Estimated by a model fitted to DFT

Co<sub>2</sub>MnSi(111)/hexagonal boron nitride (0001) by estimated r2SCAN+rVV10 (remark: this method failed a lab check: work of separation) → work of separation per unit area 0.71 J/m^2
tungsten carbide (11-20)/NbIr(100) by estimated r2SCAN+rVV10 → work of separation per unit area 5.44 J/m^2
P63/mmc AuSn(0001) on F-43m AlSb(111)B by estimated r2SCAN+rVV10 (remark: this method failed a lab check: work of separation) → work of separation per unit area 1.8 J/m^2
HoMg(110)/hafnium triselenide (001) by estimated r2SCAN+rVV10 (remark: this method failed a lab check: work of separation) → work of separation per unit area 2.51 J/m^2
TiIr<sub>3</sub>(100)/strontium pyroniobate (010) by estimated r2SCAN+rVV10 (remark: this method failed a lab check: work of separation) → work of separation per unit area 1.62 J/m^2
V<sub>3</sub>Sb(111)/niobium diselenide (0001) by estimated r2SCAN+rVV10 → work of separation per unit area 2.33 J/m^2
zinc tungstate (010)/magnesium oxide (100) by estimated r2SCAN+rVV10 → work of separation per unit area 0.58 J/m^2
niobium diselenide (0001)/V<sub>8</sub>N(110) by estimated r2SCAN+rVV10 → work of separation per unit area 2.72 J/m^2
dicobalt silicide (101)/molybdenum(100) by estimated r2SCAN+rVV10 → work of separation per unit area 4.86 J/m^2
strontium bismuth tantalate (100)/zinc aluminum selenide (100) by estimated r2SCAN+rVV10 → work of separation per unit area 1.05 J/m^2
titanium aluminum carbide 312 (0001)/dysprosium dihydride (111) by estimated r2SCAN+rVV10 → work of separation per unit area 2.38 J/m^2
P6/mmm YSi2(11-20) on Fm-3m Cu(110) by estimated r2SCAN+rVV10 → work of separation per unit area 2.5 J/m^2
Fm-3m CoSi2(110) on P-6m2 NbN(10-10) by estimated r2SCAN+rVV10 → work of separation per unit area 2.56 J/m^2
LiPd(10-11)/hexagonal lanthanum(0001) by estimated r2SCAN+rVV10 → work of separation per unit area 2.07 J/m^2
Pnma FeB(210) on Fm-3m PrH2(110) by estimated r2SCAN+rVV10 → work of separation per unit area 2.02 J/m^2
Pm-3m KTaO3(110) on Cmcm TlI(001) by estimated r2SCAN+rVV10 → work of separation per unit area 0.52 J/m^2
R-3m PtTe(0001) on P-3m1 Mg3Sb2(0001) by estimated r2SCAN+rVV10 (remark: this method failed a lab check: work of separation) → work of separation per unit area 0.69 J/m^2
titanium disilicide (010) (Fddd)/YPd<sub>3</sub>(111) by estimated r2SCAN+rVV10 → work of separation per unit area 3.11 J/m^2
zinc germanium arsenide (100)/AlInN<sub>2</sub>(100) [wurtzite (11-20)] by estimated r2SCAN+rVV10 → work of separation per unit area 1.54 J/m^2
Fm-3m Cu(111) on I41/a ZrGeO4(103) by estimated r2SCAN+rVV10 (remark: this method failed a lab check: work of separation) → work of separation per unit area 1.4 J/m^2
calcium(100)/iridium monosilicide (101) by estimated r2SCAN+rVV10 → work of separation per unit area 2.46 J/m^2
trigonal silica(10-10)/disilicon dinitride oxide (100) by estimated r2SCAN+rVV10 → work of separation per unit area 5.62 J/m^2
osmium(0001)/MnGa(001) by estimated r2SCAN+rVV10 → work of separation per unit area 4.98 J/m^2
Nb<sub>5</sub>N<sub>6</sub>(10-10)/Nb<sub>3</sub>Si(100) by estimated r2SCAN+rVV10 → work of separation per unit area 4.35 J/m^2
Co<sub>2</sub>MnAl(110)/tin dioxide (110) by estimated r2SCAN+rVV10 (remark: this method failed a lab check: work of separation) → work of separation per unit area 2.05 J/m^2
V<sub>3</sub>Sn(110)/pentatungsten trisilicide (110) by estimated r2SCAN+rVV10 → work of separation per unit area 5.65 J/m^2
tantalum nitride (11-20) (P-6m2)/ferroelectric orthorhombic zirconia(110) by estimated r2SCAN+rVV10 (remark: this method failed a lab check: work of separation) → work of separation per unit area 3.29 J/m^2
Pt<sub>2</sub>Si<sub>3</sub>(0001)/barium magnesium niobate (11-20) by estimated r2SCAN+rVV10 (remark: this method failed a lab check: work of separation) → work of separation per unit area 1.3 J/m^2
tantalum disilicide (10-11)/Hf<sub>3</sub>Te<sub>2</sub>(001) by estimated r2SCAN+rVV10 → work of separation per unit area 0.7 J/m^2
Nb<sub>3</sub>Te(110)/Pt<sub>2</sub>B(0001) by estimated r2SCAN+rVV10 → work of separation per unit area 4.69 J/m^2
Fm-3m LaSe(100) on P4/nmm TaMoN(001) by estimated r2SCAN+rVV10 → work of separation per unit area 1.2 J/m^2
TbHg(110)/nickel titanate (10-11) by estimated r2SCAN+rVV10 (remark: this method failed a lab check: work of separation) → work of separation per unit area 2.36 J/m^2